Approximate values from a learned model for materials that may not exist:

Formula; Symmetry; Case; Method; Remark; Result
Rb3AsS4; Pnma; (001) surface; ML-r2SCAN+rVV10; -; E_surf 0.30 J m⁻²
a-YSiAlOx (Y:Si:Al = 42:37:21); -; -; ML-r²SCAN; a learned potential made the glass; estimated band gap including tail states 4.57 eV
SiNi3Be5; I4mm; -; ML-GGA-PBEsol; -; ρ(300 K) 12.8 μΩ·cm
Na₃VO₃Se; R3c; -; ML-HSE; -; estimated band gap 3.94 eV
monolayer GeS on NiTe2; -; -; ML-r2SCAN+rVV10 with HSE06 band edges; this method failed a lab check; Ec − EF at the interface 1.35 eV
Rb₂LiInF₆; Fm3̄m; -; ML-r²SCAN; -; mh* 5.3 m0
Y₂ScNi₂(001) surface; C2/m; -; ML-RPBE; -; E_ads(O) from RPBE -2.76 eV
LaAgCdAs2; P3m1; -; ML-HSE; -; estimated band gap 0.93 eV